Formula	Space group	Method	Shear modulus [GPa]
HoAgSe₂	C2/c, monoclinic	ML-r²SCAN	24.5
TiHf₂Te₆	C2/m, monoclinic	ML-r²SCAN+rVV10	18.9
CaPd4Fe2	P31m	ML-r²SCAN	36.4
TbPdSb	Pnma, orthorhombic	ML-r²SCAN	43.4
Al₈Cu₃Ag₂Pd₃	P2/c, monoclinic	ML-r²SCAN	53
Y₆InZn₅	Cmmm, orthorhombic	ML-r²SCAN	38.6
CaIn₂Ge₂As₂	R3̄m, rhombohedral	ML-r²SCAN+rVV10	39.8
LiFe₃(TeO₄)₂(OH)₆	R3̄m, rhombohedral	ML-r²SCAN+U	40.1
Na₅Ge₂Se₅	P1̄, triclinic	ML-r²SCAN	13.3
MoSb₂Te	P1̄, triclinic	ML-LDA	35.0
La₂Mg₃Mn₂Cr₂Bi	Pm, monoclinic	ML-r²SCAN	28.3
MgZrTe₃	I4₁/amd, tetragonal	ML-r²SCAN+rVV10	18.8
KHf2(PO4)3	Cmmm	ML-r²SCAN	55
Mg3MnCr3Mo5Au12	P321	ML-r²SCAN	47.6
Ag₃ZnSn	P2₁/m, monoclinic	ML-r²SCAN	19.1
Yb₂S	C2/m, monoclinic	ML-r²SCAN+rVV10	29.6
Sc7Ga2Cu7Pd7Pt10	Imm2	ML-r²SCAN	63
PrAl₂₀PdAu	Fd3̄m, cubic	ML-r²SCAN	46.5
Hf₃Cu₂Zn₉	Immm, orthorhombic	ML-r²SCAN	65
Zr₄Sc₂Ir₃Ru₃	P4/mmm, tetragonal	ML-r²SCAN	87
SrRh2Si2	I4/mmm	ML-r²SCAN	72
CoRhBi₃	Cmmm, orthorhombic	ML-r²SCAN	14.3
Mg₁₄Mn₈Nb₇O₄₄	C2/m, monoclinic	ML-r²SCAN+U	75
Mg₃Ir₄Al	Im3̄m, cubic	ML-r²SCAN	101
Ca₂Ga₃Ge	Pmm2, orthorhombic	ML-r²SCAN	43.1
Cd₂AlCu	P4/mmm, tetragonal	ML-r²SCAN	23.7
CuMg₄O₅	C2/m, monoclinic	ML-r²SCAN+U	113
MnBiTe9Mo4O4	Pmmm	ML-r²SCAN+U	20.6
ErCoB₂Ru	Pmm2, orthorhombic	ML-r²SCAN	103
LaPd₅Al₂	Immm, orthorhombic	ML-r²SCAN	45.7
Al₁₂Co₁₇Si₂₃Ir₁₂	I4̄3m, cubic	ML-r²SCAN	97
Cu₂ZnSiS₄	P4̄2₁m, tetragonal	ML-r²SCAN+rVV10	37.9